Surrogate-model predictions

Calculations on Na9Li3Nb4Se16 (space group C2, No. 5) with ML-r²SCAN, quasi-harmonic to first order yield a r2SCAN-calculated average linear thermal expansivity at T = 300 K of 27 10⁻⁶/K.